About these data: all values are estimated by a machine-learned model of the named method and are neither calculated nor measured. Some random noise has been added.

Checked the surrogate HSE06 pair binding energy (neutral charge states, negative if unbound) for P substituting for Si in the first coordination shell of O on the Ge sublattice in SiGe, ordered as zinc blende (the real alloy is random) and got 1.3 eV.
Surrogate HSE06 complex binding energy (sum of the two neutral formation energies minus that of the neutral pair) for a complex of the Br_Si substitutional defect and a single B atom replacing Ge at nearest-neighbour separation in SiGe, ordered as zinc blende (the real alloy is random): 1.4 eV.
Surrogate HSE06 puts the pair binding strength (energy by which the neutral pair lies below its separate neutral constituents) for the In-on-Ge substitution and the Ag interstitial on neighbouring sites in SiGe, ordered as zinc blende (the real alloy is random) at about 1.8 eV.
Note that the surrogate HSE06 neutral-pair binding energy (positive when the pair is more stable than its separate neutral parts) for a pair of adjacent defects in germanium comprising Si at a site normally held by Ge and an interstitial Na atom is about 0.3 eV.
According to surrogate HSE06, the total complex binding energy (summed formation energies of the neutral constituents minus that of the neutral cluster) for a monovacancy with four Te substituted in its first shell in Si equals about 11.0 eV.
The surrogate HSE06 result for the incremental binding energy (separate cluster and interstitial minus the combined complex, all neutral) of the Cr_i defect added to a vacancy with one C on neighbouring lattice sites in germanium is 4.6 eV.
Surrogate HSE06 total binding energy (neutral cluster relative to all its separate neutral parts, positive if bound) for a complex of one vacancy and two B and one Te on adjoining lattice sites in silicon: 4.60 eV.
This section concerns Be occupying one Si site and the Sc interstitial in adjacent positions in the SiGe, ordered as zinc blende (the real alloy is random) lattice, whose pair binding energy (neutral charge states, negative if unbound) in surrogate HSE06 is 2.24 eV.
Method: surrogate HSE06; property: interstitial trapping energy (energy before capture minus energy after, neutral charge states throughout); structure: germanium containing an interstitial Mo atom attached to a cluster of one Sn substituted next to a vacancy; value: 2.5 eV.
For germanium containing Ag at an interstitial site attached to the dopant-decorated vacancy Sb2V (remark: all defects neutral), the incremental interstitial binding energy at the surrogate HSE06 level of theory is 2.81 eV.
When Li on the Si sublattice directly beside Ru substituting for Ge in SiGe, ordered as zinc blende (the real alloy is random) (remark: all defects neutral) is treated with surrogate HSE06, the defect-pair binding energy is about 1.7 eV.
Going by surrogate HSE06, the neutral complex binding energy for interstitial N adjacent to Sc occupying one Si site in Si should be 2.2 eV.
The cumulative binding energy for a complex of one vacancy and two Sn and two Zn on adjoining lattice sites in Ge (remark: all defects neutral), according to surrogate HSE06, is 3.66 eV.
